formula	symmetry	theory	remark	predicted minimum direct energy gap [eV]
C₁₀H₇Cl₂NO	P1̄, triclinic	ML-DFT-HSE06	-	3.79
Ag₂CdSnSe₃S	P1, triclinic	ML-DFT-HSE06	-	1.03
K₃URa₃Se₈	Pc, monoclinic	ML-DFT-HSE06	-	1.53
Er₂SiO₄S	Cmce, orthorhombic	ML-DFT-HSE06	4f levels left out	3.99
SrCa3Mg12O16	P-1	ML-DFT-r2SCAN	-	4.60
Ag₈MoSeO₁₀	P4, tetragonal	ML-DFT-r2SCAN	-	0.55
SrPtO₃	P6₃cm, hexagonal	ML-DFT-HSE06	-	3.74
Tl₂TeO₄	Pnma, orthorhombic	ML-DFT-r2SCAN	-	2.98
Sr₃(BO₃)As	P6₃/mmc, hexagonal	ML-DFT-r2SCAN	-	2.59
Cs2Cu3MnF10	P-1	ML-DFT-HSE06	-	2.74
P₄S₄ (tetraphosphorus tetrasulfide)	C2/c, monoclinic	ML-DFT-HSE06	-	3.06
MgCdBi₄Os₂O₁₆	P3m1, trigonal	ML-DFT-HSE06	-	0.93
KGaF4	Cmcm	ML-DFT-r2SCAN	-	6.44
CsCu₃Sr₂V₂O₁₀Cl	C2, monoclinic	ML-DFT-r2SCAN	-	1.12
Ba₃Sr₃Sb₂P₄	P6̄2m, hexagonal	ML-DFT-HSE06	-	1.15
K₄WO₅	P1̄, triclinic	ML-DFT-HSE06	-	5.03